# ML estimates for real and hypothetical materials

TaVSe4 [C2/m]
functional: ML-r2SCAN+rVV10
width of the energy range where the principal components of Re ε differ in sign: 0.00 eV

tetragonal TbHf<sub>2</sub>Si<sub>2</sub> [I4/mmm, #139]
functional: ML-DFT-r2SCAN
elastic stiffness C66: 91 GPa

rhombohedral BaBi<sub>2</sub>TaO<sub>6</sub> [R3, #146]
functional: ML-r2SCAN+U and HSE06
total integrated IR intensity: 11592 km/mol

monoclinic ScGaF<sub>5</sub> [P2<sub>1</sub>/m, #11]
functional: ML-r2SCAN+U
magnetization M: 0.00 μB/atom

rhombohedral Ni<sub>3</sub>O<sub>4</sub>Si<sub>2</sub> [R3m, #160]
functional: ML-DFT-PBEsol
modulus of elasticity: 120 GPa

tetragonal LaRu<sub>9</sub>Si<sub>4</sub> [I4/mcm, #140]
functional: ML-DFT-PBEsol
maximum local magnetic moment: 0.19 Bohr magnetons

trigonal SrPdTeO<sub>6</sub> [P312, #149]
functional: ML-DFT-HSE06
reflectivity below the band gap: 0.12

Ba2AlFe5P3F23 [P2/m]
functional: ML-r2SCAN+U
bulk modulus B: 42 GPa